Task: estimate the ML-r²SCAN result for PdRhPtZr (Pmmm, no. 47).
Answer: elastic constant (C11) 313 GPa

Task: estimate the ML-r²SCAN result for Zn2Pt7La3 (Immm, no. 71).
Answer: elastic constant (C11) 201 GPa

Task: estimate the ML-r²SCAN result for GdP3B (Pm-3m, no. 221).
Answer: elastic constant (C11) 192 GPa

Q: What does ML-r²SCAN give for LiGeTe2 (P-3m1, no. 164)?
A: The elastic constant (C11) is 60 GPa.

Q: What does ML-r2SCAN+rVV10 give for CaTe2 (C2/m, no. 12)?
A: The elastic constant (C11) is 54 GPa.

Q: What does ML-r²SCAN give for B2O2(SO4) (C2/c)?
A: The elastic constant (C11) is 118 GPa.

Q: What does ML-r²SCAN give for Zn4Mg4Ba5 (I4/m, no. 87)?
A: The elastic constant (C11) is 37 GPa.

Task: estimate the ML-r²SCAN result for AgBiS2 (P-421m, no. 113).
Answer: elastic constant (C11) 87 GPa